Estimates for ideal, clean interfaces

1. film of B2 HoRh(100) on hexagonal WC(11-20): ML-predicted r2SCAN+rVV10 work of separation 4.4 J/m²
2. film of orthorhombic Ru2Si(001) on tetragonal Co2B(101): ML-predicted r2SCAN+rVV10 work of separation 4.1 J/m²
3. Ce(111) on a C49-structured TiSi2(001) substrate: ML-predicted r2SCAN+rVV10 (remark: this method has passed no lab check, and failed one on pairs that react) work of separation 2.7 J/m²
4. film of cubic TmAu(111) on monoclinic Ga4GeO8(20-1): ML-predicted r2SCAN+rVV10 (remark: this method failed a lab check: work of separation) work of separation 1.7 J/m²
5. film of cubic SrTl(111) on face-centered cubic Ni(100): ML-predicted r2SCAN+rVV10 work of separation 2.4 J/m²
6. film of tetragonal Th2N2Te(103) on cubic Li2Te(111): ML-predicted r2SCAN+rVV10 work of separation 0.7 J/m²
7. film of cubic Fe(100) on cubic ZnGa2O4(110): ML-predicted r2SCAN+rVV10 (remark: this method failed a lab check: work of separation) work of separation 1.8 J/m²
8. film of fcc Cu(100) on hexagonal Re(10-11): ML-predicted r2SCAN+rVV10 work of separation 4.3 J/m²
9. film of cubic YPt3(111) on tetragonal Pd4S(100): ML-predicted r2SCAN+rVV10 work of separation 3.4 J/m²
10. film of marcasite-type CuSe2(101) on rock-salt PaAs(100): ML-predicted r2SCAN+rVV10 work of separation 2.4 J/m²
11. film of α-Al(110) on CsCl-type NdCd(100): ML-predicted r2SCAN+rVV10 work of separation 2.3 J/m²
12. film of trigonal TiTe2(0001) on delafossite PtCoO2(01-12): ML-predicted r2SCAN+rVV10 work of separation 0.7 J/m²
13. film of pyrite-type PdSb2(100) on orthorhombic KAs(001): ML-predicted r2SCAN+rVV10 (remark: this method failed a lab check: work of separation) work of separation 0.6 J/m²
14. Fd-3m YIr2(100) on Fd-3m Ca2Ta2O7(100): ML-predicted r2SCAN+rVV10 (remark: this method failed a lab check: work of separation) work of separation 2.5 J/m²
15. film of L12 NbRh3(100) on cubic MgAu(111): ML-predicted r2SCAN+rVV10 work of separation 3.2 J/m²
16. film of cubic NiAl(111) on hexagonal Zn(0001): ML-predicted r2SCAN+rVV10 work of separation 3 J/m²
17. film of hexagonal Ru(10-10) on orthorhombic Y3Ge5(010): ML-predicted r2SCAN+rVV10 work of separation 3.6 J/m²
18. film of TiO2(112) [I41/amd] on M'-GdTaO4(001): ML-predicted r2SCAN+rVV10 work of separation 2 J/m²
19. film of cubic LaRh2(100) on cubic LiBr(100): ML-predicted r2SCAN+rVV10 (remark: this method failed a lab check: work of separation) work of separation 0.7 J/m²
20. film of rhombohedral LiPb(10-11) on M-LiTa3O8(110): ML-predicted r2SCAN+rVV10 (remark: this method failed a lab check: work of separation) work of separation 1.1 J/m²
21. film of hexagonal YB2(10-11) on rhombohedral Ba2PCl(0001): ML-predicted r2SCAN+rVV10 (remark: this method failed a lab check: work of separation) work of separation 0.6 J/m²
22. Imm2 Cu2SnTe3(010) on Fm-3m GeTe(100): ML-predicted r2SCAN+rVV10 (remark: this method failed a lab check: work of separation) work of separation 0.4 J/m²
23. Fm-3m NaCl(100) on I41/amd ScPO4(110): ML-predicted r2SCAN+rVV10 work of separation 0.3 J/m²
24. I4/m Ti5Te4(100) on Ama2 Sr2SnS4(010): ML-predicted r2SCAN+rVV10 (remark: this method failed a lab check: work of separation) work of separation 0.7 J/m²